BaMg$_4$(PO$_4$)$_3$F in P6$_3$, #173, 300 K
functional: ML-r2SCAN meta-GGA
median heat-carrier MFP: 26.6 nm

BaRhF6 in P-1, at 300 K
functional: ML-r2SCAN meta-GGA
median heat-carrier MFP: 9.9 nm

KTlNiF$_6$ in P$\bar{3}$1c, #163, 300 K
functional: ML-r2SCAN+U
median heat-carrier MFP: 11.3 nm

MgKF$_5$ in I$\bar{4}$2d, #122, 300 K
functional: ML-r2SCAN+U
median heat-carrier MFP: 4.1 nm

Ba$_2$CuO$_2$Cl$_2$ in I4/mmm, #139, 300 K
functional: ML-r2SCAN meta-GGA
median heat-carrier MFP: 15.6 nm

Ca$_2$Ta$_2$S$_7$ in Fd$\bar{3}$m, #227, 300 K
functional: ML-r2SCAN meta-GGA
median heat-carrier MFP: 15.4 nm

InGa$_3$As$_2$P$_2$ in P1, #1, 300 K
functional: ML-r2SCAN+rVV10
median heat-carrier MFP: 364 nm

Zn$_2$BN$_2$F in Pnma, #62, 300 K
functional: ML-r2SCAN meta-GGA
median heat-carrier MFP: 18.1 nm

Ba$_2$Sc$_6$Ag$_6$Te$_{11}$S$_3$ in P1, #1, 300 K
functional: ML-r2SCAN+rVV10
median heat-carrier MFP: 9.5 nm

Rb$_3$In$_2$CuSe$_{12}$ in P$\bar{4}$m2, #115, 300 K
functional: ML-r2SCAN+rVV10
median heat-carrier MFP: 10.8 nm

Cu2Al2Te3S in C2, at 300 K
functional: ML-r2SCAN+rVV10
median heat-carrier MFP: 172 nm

Na8CoO6 in P63cm, at 300 K
functional: ML-r2SCAN+U
median heat-carrier MFP: 20.8 nm

Mn$_2$GeS$_4$ in Pnma, #62, 300 K
functional: ML-r2SCAN meta-GGA
median heat-carrier MFP: 35.2 nm

NaZn4P3 in P4/mmm, at 300 K
functional: ML-r2SCAN meta-GGA
median heat-carrier MFP: 10.2 nm

Sr2CuO2F2 in I4/mmm, at 300 K
functional: ML-r2SCAN meta-GGA
median heat-carrier MFP: 15.7 nm

In$_7$GaSb$_3$As$_5$ in P$\bar{4}$m2, #115, 300 K
functional: ML-r2SCAN+rVV10
median heat-carrier MFP: 233 nm